{"compound": "Si₁₋ₓGeₓ (x = 0.5)/GaP heterojunction on Si₀.₂₅Ge₀.₇₅(110)", "method": "ML-HSE06 + SOC", "remark": "this method failed a lab check", "valence band discontinuity ΔEv (positive if higher in the first layer) [eV]": 0.5}